These calculated values have been blurred a little, so none is exact.

Evaluating the segregation energy (from the interior of Al0.5Ga0.5As) for H_i at the Al0.5Ga0.5As/GaAs(001) heterointerface (2D concentration of 1.56×10¹⁴ atoms per cm²) with approximate HSE gives 0.1 eV.
The approximate r²SCAN data give the segregation energy (from the interior of In0.5Al0.5As) for Mg in place of Al, Ga or In at the interface of In0.5Al0.5As on In0.5Ga0.5As(001) (1.44×10¹⁴ per cm²) as about -0.10 eV.
According to approximate r²SCAN, the segregation energy (from the interior of Si0.75Ge0.25) for the Si0.75Ge0.25/Si(110) heterostructure with an interfacial Ge or Si atom replaced by Mg (2D concentration of 1.19×10¹⁴ atoms per cm²) (remark: another sort of site lies lower; the alloy is an ordered stand-in) equals about 0.02 eV.
Evaluating the segregation energy (from the interior of GaP) for interstitial O at the GaP/Si(001) interface (2D concentration of 1.69×10¹⁴ atoms per cm²) with approximate HSE gives -1.64 eV.
In approximate HSE, the segregation energy (from the interior of Ge) associated with substitutional Zn on Ge or Si sites at the Ge/Si0.25Ge0.75(001) interface (2D concentration of 1.59×10¹⁴ atoms per cm²) (remark: the alloy is an ordered stand-in) is about 0.08 eV.
For Cd in place of Al or Ga at the interface of Al0.5Ga0.5As on GaAs(001) (1.56×10¹⁴ per cm²), approximate r²SCAN gives the segregation energy (from the interior of Al0.5Ga0.5As) as -0.02 eV.
The approximate HSE segregation energy (from the interior of GaAs) for Sc incorporated on Al or Ga sites at the Al0.25Ga0.75As/GaAs(001) heterojunction interface (2D concentration of 1.56×10¹⁴ atoms per cm²) is -0.1 eV.
The approximate r²SCAN value of the segregation energy (from the interior of Ge) for Sn in place of Ge or Si at the interface of Ge on Si0.25Ge0.75(001) (1.59×10¹⁴ per cm²) (remark: the alloy is an ordered stand-in) is about 0.0 eV.
As for interfacial N-site S in the Al0.25Ga0.75N/GaN(0001) heterostructure (2D concentration of 2.85×10¹⁴ atoms per cm²), the segregation energy (from the interior of Al0.25Ga0.75N) with approximate r²SCAN comes out at -0.14 eV.
For O as an interstitial at the interface of Si0.5Ge0.5 on Si(110) (1.19×10¹⁴ per cm²) (remark: the alloy is an ordered stand-in), the segregation energy (from the interior of Si0.5Ge0.5) expected from approximate r²SCAN is 0.06 eV.
We consider Mg in place of Ge or Si at the interface of Ge on Si(001) (0.84×10¹⁴ per cm²), for which the approximate r²SCAN segregation energy (from the interior of Ge) is 0.16 eV.
The approximate r²SCAN number for the segregation energy (from the interior of Si) of the Ge/Si(110) heterostructure with an interfacial Ge or Si atom replaced by S (2D concentration of 0.8×10¹⁴ atoms per cm²) is -0.1 eV.
Evaluating the segregation energy (from the interior of Si) for the Si0.5Ge0.5/Si(111) heterostructure with an interfacial Ge or Si atom replaced by As (2D concentration of 1.95×10¹⁴ atoms per cm²) (remark: the alloy is an ordered stand-in) with approximate HSE gives 0.03 eV.
